Output of a DFT surrogate for known or invented materials (not simulated directly)

Q: What does an ML model of a learned potential give for amorphous Si87Al8Ti5 oxide?
A: The density is 2.19 g/cm³.

Q: What does an ML model of a learned potential give for a-Ge-Se-As (32 at.% Se and 22 at.% As, balance Ge)?
A: The density is 4.72 g/cm³.

Q: What does an ML model of a learned potential give for a-Te-Sb-Si-Ga (10 at.% Sb, 8 at.% Si and 7 at.% Ga, balance Te)?
A: The density is 5.43 g/cm³.

Task: estimate the ML model of a learned potential result for a-Si-Sb (19 at.% Sb, balance Si).
Answer: density 4.11 g/cm³

Q: What does an ML model of a learned potential give for a-SiScON (20.5 at.% Si, 18.2 at.% Sc, 47.2 at.% O and 14.1 at.% N)?
A: The density is 3.13 g/cm³.

Task: estimate the ML model of a learned potential result for a-SiTiAlON (21 at.% Si, 14 at.% Ti, 1.8 at.% Al, 43.5 at.% O and 19.6 at.% N).
Answer: density 3.14 g/cm³

Task: estimate the ML model of a learned potential result for amorphous Al48Sb41La7Sc4 oxynitride with 30% N.
Answer: density 4.50 g/cm³

Task: estimate the ML model of a learned potential result for a-Se-Ge-Si-Te (35 at.% Ge, 15 at.% Si and 11 at.% Te, balance Se).
Answer: density 4.26 g/cm³

Q: What does an ML model of a learned potential give for amorphous silicon magnesium oxide (Si0.86Mg0.14O1.86)?
A: The density is 2.26 g/cm³.

Q: What does an ML model of a learned potential give for a-Se-Te-Sb (25 at.% Te and 22 at.% Sb, balance Se)?
A: The density is 5.26 g/cm³.

Task: estimate the ML model of a learned potential result for amorphous Si71Th26Sc3 oxynitride with 27% N.
Answer: density 3.77 g/cm³

Q: What does an ML model of a learned potential give for amorphous Ti39Y34Si27 oxide?
A: The density is 4.13 g/cm³.

Q: What does an ML model of a learned potential give for a-SiAlON (20.5 at.% Si, 18.1 at.% Al, 47.9 at.% O and 13.5 at.% N)?
A: The density is 2.69 g/cm³.

Task: estimate the ML model of a learned potential result for amorphous silicon titanium oxide (Si0.51Ti0.49O2).
Answer: density 2.93 g/cm³

Q: What does an ML model of a learned potential give for amorphous Rh46Mg31Sc23 oxide?
A: The density is 4.03 g/cm³.

Task: estimate the ML model of a learned potential result for amorphous aluminum silicon yttrium oxide (Si/(Al+Si+Y) = 0.17, Y/(Al+Si+Y) = 0.17).
Answer: density 3.25 g/cm³

Q: What does an ML model of a learned potential give for a-SiMgTiON (35 at.% Si, 1.9 at.% Mg, 1.1 at.% Ti, 37.8 at.% O and 24.2 at.% N)?
A: The density is 2.65 g/cm³.

Task: estimate the ML model of a learned potential result for a-SiMgON (23.7 at.% Si, 19.4 at.% Mg, 37 at.% O and 19.9 at.% N).
Answer: density 2.78 g/cm³

Task: estimate the ML model of a learned potential result for amorphous Ge28As30Te42.
Answer: density 5.12 g/cm³

Task: estimate the ML model of a learned potential result for amorphous Si74Ta19Ti7 oxide.
Answer: density 3.15 g/cm³

Task: estimate the ML model of a learned potential result for a-Te-Ge-Se-Si (32 at.% Ge, 19 at.% Se and 11 at.% Si, balance Te).
Answer: density 4.68 g/cm³

Task: estimate the ML model of a learned potential result for amorphous titanium scandium silicon aluminum oxide (Sc/(Ti+Sc+Si+Al) = 0.3, Si/(Ti+Sc+Si+Al) = 0.24, Al/(Ti+Sc+Si+Al) = 0.08).
Answer: density 3.50 g/cm³

Q: What does an ML model of a learned potential give for a-Se-Ge (14 at.% Ge, balance Se)?
A: The density is 4.00 g/cm³.

Q: What does an ML model of a learned potential give for a-Te-Sb-Si (7 at.% Sb and 5 at.% Si, balance Te)?
A: The density is 5.71 g/cm³.